ML-r2SCAN+rVV10 predicts that Bi7AlTa8O8F48 (space group P-1) has a predicted band gap of 5.0 eV.